Estimated by a model fitted to DFT

formula, space group, system, theory, "complex binding energy, C_O(+4) + Hf_Sr(+2) → C_O–Hf_Sr(+6) [eV]"
tetragonal SrTiO3, I4/mcm, complex of C replacing an O atom and Hf in place of one Sr atom, ML-estimated HSE06, 0.46